Estimates from a network trained on simulations for materials that may not exist (not first-principles results):

When BaF2(110) on top of K2SnCl6(110) is calculated with ML-r²SCAN+rVV10 with HSE06 band edges, the valence band discontinuity ΔEv (positive if higher in BaF2) is -0.7 eV.
When ZnCdSe (56.25% Zn)/Zn0.9375Mg0.0625S0.1875Se0.8125, pseudomorphic on Al0.125Ga0.875As(110) is calculated with ML-HSE06 with spin–orbit coupling (remark: this method failed a lab check), the valence band discontinuity ΔEv (positive if higher in Zn0.5625Cd0.4375Se) is 0.3 eV.
We ran ML-DFT (r2SCAN) on tetragonal S3 Sn2 Te1 (space group I-4) and found that its modulus of elasticity in shear is 9 GPa.
When interstitial H (H_i) in rhombohedral Ca2 Mg1 Sn1 Te4 (space group R-3m) is calculated with an ML model of the study of a defect (r²SCAN+rVV10, against HSE06's band edges) (remark: further charges may be stable), the mid-gap defect formation energy in the most favourable chemical-potential limit is 1.5 eV.
We ran ML-HSEsol on Co8AgBe15Ga8S32 (space group P-4) and found that its predicted bandgap is 1.3 eV.
We ran ML-r²SCAN+rVV10 on bilayer InO(OH) (remark: this method failed a lab check) and found that its work of separation W_sep is 0.69 J m⁻².
We ran ML-HSE06 with spin–orbit coupling on In0.5625Al0.1875Ga0.25As0.5P0.5/InAsP (31.25% P), pseudomorphic on InP(110) (remark: this method failed a lab check) and found that its conduction band discontinuity ΔEc (positive if higher in InAs0.6875P0.3125) is -0.3 eV.
When a (010)-oriented surface of orthorhombic Al6 P10 Si3 Zn1 (space group Cmcm) is calculated with ML-DFT (r2SCAN), the ionisation energy is 5.2 eV.
We ran an ML model of a learned potential on amorphous As45Mg31Ta24 oxide and found that its ρ is 4.7 g/cm^3.
We ran ML-r²SCAN+rVV10 on a (100)-oriented surface of orthorhombic Ba2 Bi2 O5 (space group Pnma) and found that its ionisation energy is 5.1 eV.
When Pb(111) on Sr-ended SrZrO3(101) (orthorhombic perovskite structure) is calculated with ML-r²SCAN+rVV10 (remark: this method failed a lab check), the W_sep is 0.6 J m⁻².
When orthorhombic Ag1 Rh1 Si1 Y1 (space group Cmcm) is calculated with ML-r²SCAN+rVV10, the formation energy from the elements is -0.8 eV/atom.
When orthorhombic Ba3 Fe2 Ge2 (space group Immm) is calculated with ML-DFT (r2SCAN), the free-carrier plasma frequency is 1.5 eV.
When triclinic Au2 Cd1 Ga4 Sn1 (space group P-1) is calculated with ML-HSEsol, the formation energy from the elements is -0.1 eV/atom.
When a neutral vacancy on the Al sublattice (V_Al) in tetragonal Al2 As4 Cd1 Si1 (space group I-4) (Al-rich) is calculated with ML-r²SCAN+rVV10, the formation enthalpy is 4.0 eV.
When tetragonal B1 Ca4 Ga1 Mg3 O10 (space group I-42m) is calculated with ML-hybrid DFT (HSE06), the predicted bandgap is 5.1 eV.
When Cu on Ba's site in BaGe2O2N2 (space group C2) is calculated with ML-r²SCAN with HSE06 band edges (remark: further charges may be stable), the charge-state transition level (0/-) referenced to the VBM is 2.1 eV.
When cubic Cr1 Os1 Pt2 (space group Fm-3m) is calculated with ML-DFT (r2SCAN), the formation energy from the elements is -0.1 eV/atom.
When trigonal Fe1 K1 Mn2 O6 (space group P-31m) is calculated with ML-r²SCAN+U, the modulus of elasticity in shear is 37 GPa.
We ran ML-r²SCAN with HSE06's shift on boron titanium oxide glass (B0.64Ti0.36O1.68) (remark: a learned potential made the glass; this method failed a lab check) and found that its predicted Tauc optical gap is 4.4 eV.
When HfZr3Mn4Cu8S16 (space group P-1) (temperature: 300) is calculated with ML-r²SCAN+rVV10, the r2SCAN-BTE orientationally averaged lattice thermal conductivity at 300 K in the isotopically pure limit is 1.1 W/m-K.
We ran ML-r²SCAN with hybrid band edges on an a-Nb0.7Si0.3O2.35/Ga2AsP stack (remark: a learned potential made the glass; this method failed a lab check) and found that its conduction-edge offset (Nb0.7Si0.3O2.35 relative to Ga2AsP) is 0.3 eV.
We ran an ML model of a dielectric-dependent hybrid with spin–orbit coupling on CaTi0.5Ge0.5O3/BaTiO3, pseudomorphic on Ba0.5Pb0.5Sn0.5Ti0.5O3(001) (remark: this method failed a lab check) and found that its valence band discontinuity ΔEv (positive if higher in CaTi0.5Ge0.5O3) is -0.3 eV.
We ran ML-DFT (r2SCAN) on orthorhombic Cr1 F6 Li1 (space group Pmmn) and found that its bulk modulus B is 23 GPa.